Surrogate-model predictions

Formula & Functional & Remark & Work of separation [J/m²] \\
\hline
P6/mmm LaCu2(0001) on P-3m1 Tm2O2S(0001) & ML-r²SCAN+rVV10 & this method failed a lab check: work of separation & 1.83 \\
TiW(110) [bcc (110)] deposited on HfSiS(001) & ML-r²SCAN+rVV10 & - & 2.55 \\
P4/mmm Ba2Nb5O9(001) on R-3c InF3(11-20) & ML-r²SCAN+rVV10 & this method failed a lab check: work of separation & 1.58 \\
Ba$_{3}$GeO(010) deposited on CaAl$_{4}$O$_{7}$(110) & ML-r²SCAN+rVV10 & - & 1.89 \\
La(111) deposited on tugarinovite-structured MoO$_{2}$(010) & ML-r²SCAN+rVV10 & this method has passed no lab check, and failed one on pairs that react & 3.21 \\
Sc$_{4}$C$_{3}$(110) deposited on LaScO$_{3}$(001) & ML-r²SCAN+rVV10 & - & 1.8 \\
R-3m AgScO2(01-12) on P4/nmm BaHI(001) & ML-r²SCAN+rVV10 & - & 0.3 \\
AcH$_{2}$(111) deposited on LiO(10-10) & ML-r²SCAN+rVV10 & this method failed a lab check: work of separation & 1.29 \\
BaTe$_{3}$(100) deposited on Si(110) & ML-r²SCAN+rVV10 & - & 1.12 \\
PaN(100) deposited on Cu$_{3}$TaS$_{4}$(100) & ML-r²SCAN+rVV10 & this method failed a lab check: work of separation & 1.72 \\
Zn(0001) on N-ended MoN(11−20) (δ-MoN structure) & ML-r²SCAN+rVV10 & this method has passed no lab check, and failed one on pairs that react & 0.8 \\
Sb(0001) deposited on WSi-terminated W5Si3-structured W$_{5}$Si$_{3}$(110) & ML-r²SCAN+rVV10 & this method has passed no lab check, and failed one on pairs that react & 2.21 \\
P63/mmc Zn(10-10) on P63/mmc ZrNi3(0001) & ML-r²SCAN+rVV10 & - & 3.25 \\
TiN(100) deposited on Cu(100) & ML-r²SCAN+rVV10 & - & 1.76 \\
ScGe(010) deposited on Ta$_{2}$Se$_{3}$(10-1) & ML-r²SCAN+rVV10 & - & 1.07 \\
Th(100) deposited on InN(10-10) & ML-r²SCAN+rVV10 & this method failed a lab check: work of separation & 2.89 \\
SrPd$_{2}$(110) deposited on FeP$_{2}$(101) & ML-r²SCAN+rVV10 & this method failed a lab check: work of separation & 2.55 \\
Tl(10-11) deposited on Sn(110) & ML-r²SCAN+rVV10 & - & 0.99 \\
Pb(001) on BaO-ended BaTiO3(001) (cubic perovskite structure) & ML-r²SCAN+rVV10 & this method failed a lab check: a work of adhesion's change between two substrates & 0.4 \\
Pm-3m ScPd3(100) on I4/mcm KN3(112) & ML-r²SCAN+rVV10 & this method failed a lab check: work of separation & 0.77 \\
I41/a BaWO4(001) on Pnma SrSnO3(101) & ML-r²SCAN+rVV10 & - & 1.34 \\
ZrRu(100) deposited on PdSe$_{2}$(001) & ML-r²SCAN+rVV10 & this method failed a lab check: work of separation & 3.25 \\
Pd(100) deposited on LiZnN(100) & ML-r²SCAN+rVV10 & this method failed a lab check: work of separation & 2.07 \\
In(110) deposited on hexagonal NbN(10-10) & ML-r²SCAN+rVV10 & - & 1.17 \\